formula & symmetry & case & functional & result \\
\hline
Ca4Sn3O10 & Cmce & (130) surface, from the bulk band edges & ML-r²SCAN & electron affinity χ 2.51 eV \\
Au1 Lu1 O7 P2 & C2, no. 5 & - & ML-r²SCAN & estimated direct gap E$_g$,dir with spin-orbit coupling included 2.80 eV \\
Ca1 In2 La1 Rh1 & P4/nmm, no. 129 & - & ML-r²SCAN & imaginary part of the relative permittivity at 633 nm 15.4 \\
Mo(C$_2$O$_4$)(OH)$_2$ & C2/c, no. 15 & - & ML-r²SCAN & m*$_{DOS}$,h 7.5 mₑ \\
BaCaLaPO6 & Pc & - & ML-r²SCAN & maximum thickness-mode electromechanical coupling coefficient k_t² 0.51 % \\
Mg8Al2Cr3Co3 & Im-3m & - & ML-r²SCAN & net magnetization 0.284 Bohr magnetons per atom \\
Ti4 Zn1 & I4/mmm, no. 139 & - & ML-r²SCAN & ratio of bulk modulus to shear modulus 2.22 \\
Ba2 O8 Pt3 & R$\bar{3}$m, no. 166 & - & ML-HSE & estimated band gap including spin-orbit coupling 2.16 eV \\